Predictions of a model fitted to DFT

Compound; Symmetry; Case; Functional; Remark; Result
MgSi4C4; P3_121, #152; 300 K; ML-r²SCAN; -; isotopically pure lattice thermal conductivity 41 W/(m K)
Pt(001) on NaTaO3(001) (orthorhombic perovskite structure); -; -; ML-r2SCAN+rVV10; this method failed a lab check; work of separation 1.17 J/m²
WNaSeTe; P6_3mc, #186; -; ML-r2SCAN+rVV10; -; energy of formation -0.51 eV per atom
TcGa23MgY3N28; P-1, #2; Mg–Tc exchange defect, charge: 0; ML-r²SCAN; -; energy to exchange two nearby atoms 0.79 eV
VAlO3(10-11) slab; R-3, #148; -; ML-r2SCAN+U; -; surface energy 1.84 J/m²
RbYS2(10-11)/cubic HfO2(111); -; -; ML-r2SCAN+rVV10 with HSE06 band edges; -; valence offset (film less substrate) 1.91 eV
ScLi3Cl6(10-12) slab; P6_3/mcm, #193; -; ML-r2SCAN+rVV10; -; ionization potential 7.60 eV
W2SrO7; Cmc2_1, #36; -; ML-r²SCAN; -; electronic permittivity by r2SCAN 4.80
KBr(100)/In2Si2O7(010) stack; -; -; ML-r2SCAN+rVV10; this method failed a lab check; work of separation 0.81 J/m²
InP(110) with a Ni4B3 overlayer; -; -; ML-r2SCAN with HSE06 band edges; this method failed a lab check; electron barrier 0.24 eV
InZr2Sb2; P4/mbm, #127; -; ML-r²SCAN; -; energy of formation -0.54 eV per atom
SnGa2ZnO6; R3, #146; Zn diffusing interstitially, ion charge: 2, path: the easiest; ML-HSE06 on a learned potential's paths; -; migration barrier 1.33 eV
In2CuSc(103) slab; I4/mmm, #139; -; ML-RPBE; -; work function 3.90 eV
Co(0001)/Li2O(111) (antifluorite structure) stack; -; -; ML-r2SCAN+rVV10; this method failed a lab check; work of separation 0.66 J/m²
Bi3O2Se3; I4/mmm; O and Se on each other's sites, charge: 0; ML-r2SCAN+rVV10; -; energy to exchange two nearby atoms 2.10 eV
Fr6SeI4(11-20) slab; R-3c, #167; -; ML-r2SCAN+rVV10; -; ionization potential 3.65 eV